Machine-learning estimates, not calculations

hexagonal Ru(10-10) on top of orthorhombic PdSi(101)
functional: surrogate r²SCAN+rVV10
ideal work of separation: 3.9 J m⁻²

bcc V(111) on top of hexagonal Nb2GaC(0001)
functional: surrogate r²SCAN+rVV10
ideal work of separation: 4.6 J m⁻²

Pm-3m BaSnO3(100) on Pm-3m KTaO3(100)
functional: surrogate r²SCAN+rVV10
ideal work of separation: 1.2 J m⁻²

tetragonal NbP(001) on top of cubic LaZn(110)
functional: surrogate r²SCAN+rVV10
ideal work of separation: 3.1 J m⁻²

C15 YPt2(110) on top of fcc Cu(110)
functional: surrogate r²SCAN+rVV10
ideal work of separation: 3.4 J m⁻²

orthorhombic PtGe2(010) on top of tetragonal CoPt(101)
functional: surrogate r²SCAN+rVV10
ideal work of separation: 2.7 J m⁻²

hexagonal Ru(0001) on top of orthorhombic Te2SO7(110)
functional: surrogate r²SCAN+rVV10
remark: this method failed a lab check: work of separation
ideal work of separation: 1.3 J m⁻²

fcc Ni(111) on top of L10 NbIr(110)
functional: surrogate r²SCAN+rVV10
ideal work of separation: 5 J m⁻²

hexagonal MnBi(10-10) on top of cubic FeSi(110)
functional: surrogate r²SCAN+rVV10
remark: this method failed a lab check: work of separation
ideal work of separation: 2.3 J m⁻²

hexagonal Re(10-10) on top of cubic CuCl(110)
functional: surrogate r²SCAN+rVV10
remark: this method failed a lab check: work of separation
ideal work of separation: 1.9 J m⁻²

cubic Rb2Se(111) on top of rhombohedral Al2O3(0001)
functional: surrogate r²SCAN+rVV10
ideal work of separation: 1 J m⁻²

Pm-3m YPt3(111) on P41212 SiO2(101)
functional: surrogate r²SCAN+rVV10
remark: this method failed a lab check: work of separation
ideal work of separation: 2.5 J m⁻²

Fd-3m LaRh2(100) on P-6m2 MoP(0001)
functional: surrogate r²SCAN+rVV10
ideal work of separation: 4 J m⁻²

trigonal GeO2(10-10) on top of ferroelectric orthorhombic HfO2(210)
functional: surrogate r²SCAN+rVV10
ideal work of separation: 3 J m⁻²

cubic TaIr3(110) on top of cubic SrHg(110)
functional: surrogate r²SCAN+rVV10
ideal work of separation: 3.2 J m⁻²

L12 NbIr3(110) on top of tetragonal CuBSe2(101)
functional: surrogate r²SCAN+rVV10
remark: this method failed a lab check: work of separation
ideal work of separation: 2.8 J m⁻²

hcp Er(0001) on top of cubic MgPd(100)
functional: surrogate r²SCAN+rVV10
ideal work of separation: 3.5 J m⁻²

hexagonal Zr5Al3C(10-10) on top of hexagonal Tb(10-11)
functional: surrogate r²SCAN+rVV10
ideal work of separation: 2.5 J m⁻²

D022 NbGa3(001) on top of cubic Si(100)
functional: surrogate r²SCAN+rVV10
remark: this method failed a lab check: work of separation
ideal work of separation: 3.6 J m⁻²

cubic YB12(100) on top of cubic ZrB12(100)
functional: surrogate r²SCAN+rVV10
ideal work of separation: 6 J m⁻²

P4/nmm LaOCl(001) on P-3m1 La2O2S(0001)
functional: surrogate r²SCAN+rVV10
ideal work of separation: 0.4 J m⁻²

Pm-3m CoGa(110) on Pnma SrTa2O6(100)
functional: surrogate r²SCAN+rVV10
remark: this method failed a lab check: work of separation
ideal work of separation: 0.7 J m⁻²

P42/nmc ZrO2(001) on I41/a BaMoO4(001)
functional: surrogate r²SCAN+rVV10
ideal work of separation: 1 J m⁻²

orthorhombic PtGe(101) on top of rhombohedral Sb2Te3(0001)
functional: surrogate r²SCAN+rVV10
remark: this method failed a lab check: work of separation
ideal work of separation: 0.9 J m⁻²